Estimates for ideal, clean interfaces

At the estimated r2SCAN+rVV10 level, I4/mcm CuAl2(101) on P63/mmc LiO(10-10) (remark: this method failed a lab check: work of separation) shows a work of separation of 4.56 J/m².
At the estimated r2SCAN+rVV10 level, the Si3N4(0001) [P6_3/m]/SrMg2As2(0001) [P-3m1] interface shows a work of separation of 2.52 J/m².
According to estimated r2SCAN+rVV10, the Au(110) [Fm-3m]/HoTl(110) [Pm-3m] interface has a work of separation of 2.85 J/m².
According to estimated r2SCAN+rVV10, the Tc(0001) [P6_3/mmc]/Ca2Al2O5(010) [Ima2] interface (remark: this method failed a lab check: work of separation) has a work of separation of 1.73 J/m².
At the estimated r2SCAN+rVV10 level, the Ba2ZnN2(101) [I4/mmm]/ZnSe(110) [F-43m] interface shows a work of separation of 0.42 J/m².
At the estimated r2SCAN+rVV10 level, the NiSi(111) [Pnma]/LuMg(100) [Pm-3m] interface shows a work of separation of 3.76 J/m².
At the estimated r2SCAN+rVV10 level, the Ni2Si(001) [Pnma]/BeSiN2(010) [Pna2_1] interface (remark: this method failed a lab check: work of separation) shows a work of separation of 2.05 J/m².
At the estimated r2SCAN+rVV10 level, Fm-3m PbTe(100) on Pnma CaTiO3(001) shows a work of separation of 0.43 J/m².
At the estimated r2SCAN+rVV10 level, the BaNb7O9(001) [P4/mmm]/CrO2(100) [P4_2/mnm] interface shows a work of separation of 1.93 J/m².
According to estimated r2SCAN+rVV10, Pm-3m RuAl(100) on Pa-3 PdAs2(111) has a work of separation of 4.3 J/m².
According to estimated r2SCAN+rVV10, Fd-3m ZnCr2O4(100) on I4/mmm SnF4(001) has a work of separation of 1.58 J/m².
At the estimated r2SCAN+rVV10 level, the NaI(100) [Fm-3m]/BaTiO3(100) [Amm2] interface shows a work of separation of 0.42 J/m².
According to estimated r2SCAN+rVV10, Pt(001) on RuSi(110) (remark: this method has passed no lab check, and failed one on pairs that react) has a work of separation of 4.2 J/m².
According to estimated r2SCAN+rVV10, the HoHg(100) [Pm-3m]/SnO2(101) [P4_2/mnm] interface (remark: this method failed a lab check: work of separation) has a work of separation of 4.86 J/m².
At the estimated r2SCAN+rVV10 level, Al(001) on BaO(001) (remark: this method failed a lab check: a work of adhesion's change between two substrates) shows a work of separation of 1.07 J/m².
According to estimated r2SCAN+rVV10, the Au(100) [Fm-3m]/HfSi(210) [Pnma] interface has a work of separation of 2.74 J/m².
According to estimated r2SCAN+rVV10, the Zn(0001) [P6_3/mmc]/NbTe4(100) [P4/mcc] interface has a work of separation of 0.5 J/m².
At the estimated r2SCAN+rVV10 level, Au(111) on CaTiO3(100) (remark: this method failed a lab check: a work of adhesion's change between two substrates) shows a work of separation of 0.65 J/m².
At the estimated r2SCAN+rVV10 level, the TaN(100) [Fm-3m]/Nb6C5(11-1) [C2/m] interface shows a work of separation of 3.44 J/m².
At the estimated r2SCAN+rVV10 level, the PtTe(0001) [R-3m]/Tm(0001) [P6_3/mmc] interface shows a work of separation of 2.5 J/m².
At the estimated r2SCAN+rVV10 level, the Ca2AsI(0001) [R-3m]/Cu3PSe4(010) [Pmn2_1] interface shows a work of separation of 0.23 J/m².
At the estimated r2SCAN+rVV10 level, the Zr5Si3(0001) [P6_3/mcm]/Pd3Sn(100) [Pm-3m] interface shows a work of separation of 4.4 J/m².
According to estimated r2SCAN+rVV10, the Ni3P(110) [I-4]/CdZnTe2(001) [P-4m2] [zincblende (100)] interface (remark: this method failed a lab check: work of separation) has a work of separation of 1.11 J/m².
At the estimated r2SCAN+rVV10 level, the NbAu2(10-11) [P6/mmm]/KYS2(10-14) [R-3m] interface (remark: this method failed a lab check: work of separation) shows a work of separation of 1.13 J/m².